# Machine-learning estimates for possibly hypothetical materials (not first-principles results)

ML BiOBr contacted by TiC(100)
functional: ML-r2SCAN+rVV10 with HSE06 band edges
remark: this method failed a lab check
n-SBH: -0.20 eV